Approximate values: calculated results with some random noise added.

Approximate DFT (r2SCAN) | the B_Mg-V_O associate in B1 magnesia (remark: B_Mg–v_O can rearrange into a lower defect) | (+3/+2) charge transition level above the VBM | about 1.8 eV
The dopant–vacancy binding energy (positive for a bound pair) for diffusion of Nb-site Au via Nb vacancies in bcc niobium metal, according to approximate DFT (r2SCAN), is about 0.21 eV.
With exchange and correlation described by approximate DFT (r2SCAN), the diffusivity activation energy EA for diffusion of Ni-site W via Ni vacancies in fcc nickel is 2.6 eV.
Here the Schottky barrier Φp for Ta5Si3 on Si(001), with segregated Li (remark: this method failed its lab check) is given by approximate r²SCAN with HSE06 band edges as 0.9 eV.
Note on an amorphous Ti₀.₅₀Ge₀.₅₀ contact on Ge (sample 2) with B at void site 1 of the film, next to 3 Ti and 5 Ge atoms: electron barrier height shift with approximate HSE06 + spin-orbit coupling is 0.1 eV.
System: the Nb_W-Hᵢ associate in 2H-tungsten diselenide; functional: approximate hybrid DFT (HSE06); E_bind (positive means attraction) for Fermi energy at mid-gap: 0.54 eV.
Estimated metastable (-3/-4) charge transition level above the VBM for the C_Si-Mg_Si associate in beta-silicon nitride (remark: some electrons of C_Si–Mg_Si(-4) may be the host's own; C_Si–Mg_Si(-4) may not be converged) (approximate DFT (r2SCAN)): about 4.59 eV.
The approximate DFT (r2SCAN) prediction for the E_bind (positive means attraction) for (Al_Ga–Zn_Ga)⁰ formed from Al_Ga⁰ + Zn_Ga⁰ of Al on Ga's site next to Zn on Ga's site in InGaZnO4 (P2/m, an ordered alloy) is -0.01 eV.
The approximate r²SCAN+rVV10 with HSE06 band edges prediction for the valence-band offset (MoS₂ minus MoSeS) of MoSeS on MoS2 (remark: this method failed a lab check: barrier for holes) is -0.26 eV.
The approximate r²SCAN+rVV10 with HSE06 band edges number for the conduction-band offset (PbI₂ minus LaNbO₄) of hexagonal PbI₂(0001) [4H polytype] grown on monoclinic LaNbO₄(221̄) is about -1.7 eV.
In the approximate r²SCAN+rVV10 description of cubic RuAl(100) on an InSe(0001) (P6₃/mmc) substrate (remark: this method failed a lab check: work of separation), the interface separation energy is 1.53 J m-2.
